Note: every value here is a machine-learned estimate of the named method's result; none was calculated or measured. Some random noise has been added.

Surrogate r2SCAN | interstitial Hf in the interfacial region of amorphous Al2Hf2O7/Si(001) (remark: an idealized interface; a learned potential made the glass) | segregation energy | -2.0 eV
Note on monolayer MoS2 containing an extra B atom on the monolayer and an added Mo atom on top of the layer as nearest neighbours: complex binding energy (sum of the two neutral formation energies minus that of the neutral pair) with surrogate HSE06 is 1.22 eV.
This section concerns F substituting for N as a nearest neighbour of interstitial Cl in BN (P63/mmc), whose complex binding energy (sum of the two neutral formation energies minus that of the neutral pair) in surrogate HSE06 is about 6.25 eV.
Applied to an interface between TiRh3 (relaxed from COD 1537861) and SiGe(110) containing an extra Pd atom between lattice sites (remark: an idealized interface), surrogate r2SCAN gives the segregation energy (dopant energy at the best interface site minus that inside the semiconductor) as about -1.7 eV.
Next is the 1NN complex of W occupying one Si site with Li at a site normally held by Ge in SiGe, ordered as zinc blende (the real alloy is random) (remark: all defects neutral), where surrogate HSE06 puts the defect-pair binding energy at about 2.90 eV.
